Calculated results with some random noise added

approximate HSE06 gives cadmium replacing a gallium atom paired with a Ga_i interstitial in wurtzite GaN (P63mc) a E_C − ε(+2/0) of 0.72 eV.